A fitted model's guesses for real and hypothetical materials (not calculations)

Within ML-PBEsol+U, Sr6NpVNiO11 (No. 1) is found to have an electronic contribution to the dielectric constant of 4.7. Na2(OH)I (I-4) was studied in ML-HSE, where its electronic contribution to the dielectric constant equals 2.7. lithium strontium orthosilicate (No. 2) was studied in ML-r²SCAN, where its electronic part of the relative permittivity at the r²SCAN level equals 2.8. Within ML-HSE, BiAs(PO4)2F2 (P-1) is found to have an electronic contribution to the dielectric constant of 2.9. GdBi8Ge7SbTe19 (No. 8) was studied in ML-r²SCAN, where its electronic part of the relative permittivity at the r²SCAN level equals 25. Within ML-r²SCAN, Ba2ZrCeGe2O10 (No. 35) is found to have an electronic contribution to the dielectric constant of 3.9. calcium antimonide (No. 122) was studied in ML-r²SCAN, where its electronic part of the relative permittivity at the r²SCAN level equals 9. Pb2O(AsO4)2 (No. 64) was studied in ML-r²SCAN, where its electronic contribution to the dielectric constant equals 4.1. Within ML-r²SCAN, Ba3WN4 (P-3m1) is found to have an electronic contribution to the dielectric constant of 5.0. Within ML-r2SCAN and HSE06, ZnCuF6 (No. 2) is found to have an electronic contribution to the dielectric constant of 4.1. Within ML-r²SCAN, Ni2WO4 (No. 15) is found to have an electronic contribution to the dielectric constant of 7.6. NaLa(CO3)2 (C2/c) was studied in ML-HSE, where its electronic contribution to the dielectric constant equals 2.7. C10H12N2O2S (No. 2) was studied in ML-r²SCAN, where its electronic contribution to the dielectric constant equals 2.9. Within ML-r2SCAN+U and HSE06, Li2VOF4 (No. 9) is found to have an electronic contribution to the dielectric constant of 2.4. bonshtedtite (sodium iron carbonophosphate) was studied in ML-HSE, where its electronic contribution to the dielectric constant equals 2.5. thallium trichloride (No. 62) was studied in ML-HSE, where its electronic contribution to the dielectric constant equals 4.1. Within ML-HSE, Si2MoO6 (No. 65) is found to have an electronic contribution to the dielectric constant of 4.2. Within ML-HSE, CsThMo2O8Cl (No. 14) is found to have an electronic contribution to the dielectric constant of 3.1. Within ML-r2SCAN and r2SCAN+rVV10, CaBeHg5S7 (No. 4) is found to have an electronic contribution to the dielectric constant of 7.0. Within ML-HSE, K5AuBr4 (C2/m) is found to have an electronic contribution to the dielectric constant of 2.7. Nd2NiGeO6 (No. 14) was studied in ML-r2SCAN+U, where its electronic contribution to the dielectric constant equals 4.6. YSbS3 (P2/m) was studied in ML-r2SCAN and r2SCAN+rVV10, where its electronic contribution to the dielectric constant equals 7.8. Within ML-r²SCAN, NbNO5 (No. 84) is found to have an electronic part of the relative permittivity at the r²SCAN level of 3.7. Na2Zr2CoN2O3 (No. 1) was studied in ML-HSE, where its electronic contribution to the dielectric constant equals 4.9.